Machine-learning estimates, not calculations

| Compound | Method | Remark | Work of separation [J/m2] |
|---|---|---|---|
| Y3Ge4(001) (Cmcm) grown on potassium bromide (110) (Fm-3m) | estimated r2SCAN+rVV10 | this method failed a lab check: work of separation | 0.55 |
| iron(110) (Im-3m) grown on rhodium(110) (Fm-3m) | estimated r2SCAN+rVV10 | - | 4.62 |
| F-43m AlP(100) on I-4 Cu2ZnSnSe4(100) | estimated r2SCAN+rVV10 | - | 1.82 |
| Im-3m Fe(110) on I41md TaP(101) | estimated r2SCAN+rVV10 | - | 4.11 |
| strontium metasilicate (11-1) (C2/c) grown on hafnium oxide (001) (P4_2/nmc) | estimated r2SCAN+rVV10 | - | 1.09 |
| tin monoxide (001) (P4/nmm) grown on KHgF3(110) (Pm-3m) | estimated r2SCAN+rVV10 | - | 1.09 |
| platinum diselenide (0001) (P-3m1) grown on molybdenum dioxide (10-1) (P2_1/c) | estimated r2SCAN+rVV10 | - | 0.29 |
| Al3Sc(111) on Ti5Si3(10−10) (Mn5Si3 structure) | estimated r2SCAN+rVV10 | this method has passed no lab check, and failed one on pairs that react | 2.75 |